A fitted model's guesses for materials that may not exist (not first-principles results):

Crystal  Space group  Theory  Remark  Result
Ge(110) deposited on SrMg₂N₂(10-11)  -  ML-r2SCAN+rVV10 with HSE06 band edges  -  valence band offset (Ge relative to SrMg₂N₂) 0.79 eV
Pt₃Sn(111)/ML SnSe  -  ML-r2SCAN+rVV10 with HSE06 band edges  this method failed a lab check  electron barrier height 0.91 eV
interface between TiSn and amorphous Al₂O₃  -  ML-r²SCAN  a learned potential made the glass; this method failed a lab check  Φm,eff 4.08 eV
Zn(10-10)/ML Bi₂Se₃  -  ML-r2SCAN+rVV10 with HSE06 band edges  this method failed a lab check  electron barrier height -0.78 eV
non-crystalline Mg₀.₆₃Ga₀.₃₇O₀.₈₆N₀.₂₂  -  an ML model of a learned potential  -  density (d) 3.49 g/cm³
La₂Rh₂Pd₃B₄  Fmmm, orthorhombic  ML-r²SCAN  -  modulus of rigidity 78 GPa
Sr₁₆Cu₈O₂₃  P-1, triclinic  ML-r2SCAN, quasi-harmonic to first order  -  r2SCAN-calculated average linear thermal expansivity at T = 300 K 12.6 10⁻⁶/K
non-crystalline La₀.₅₁Ba₀.₄₁Nb₀.₀₈O₀.₅₆N₀.₅₄  -  ML-r2SCAN+rVV10  a learned potential made the glass  elastic modulus 46.8 GPa
Pd₃PtSi  C2/m, monoclinic  ML-r²SCAN  -  ΔEf -0.48 eV per atom
B-terminated ScB₂(11−21) covered by AgMg(110)  -  ML-r2SCAN+rVV10  this method failed a lab check  interfacial work of separation 2.57 J/m^2
α-cristobalite-type SiO₂(001) covered by Re(0001)  -  ML-r2SCAN+rVV10  this method failed a lab check  interfacial work of separation 2.30 J/m^2
Ir(001) on YTaO4(−111) (M′-fergusonite structure)  -  ML-r2SCAN+rVV10 with HSE06 band edges  -  electron barrier height 2.42 eV
AuAl₂(111)/ML PtSe₂  -  ML-r2SCAN+rVV10  -  unrelaxed W_sep 0.91 J/m^2
Sn₄PtSeS₄O₂  P2₁/c, monoclinic  ML-r2SCAN and r2SCAN+rVV10  -  static k value 22.4
germanium monoselenide(100)  Pnma, orthorhombic  ML-r2SCAN+rVV10  -  ionization energy 4.95 eV
In(101) on Ti-ended CaTiO3(010) (orthorhombic perovskite structure)  -  ML-r2SCAN+rVV10 with HSE06 band edges  -  electron barrier height 0.26 eV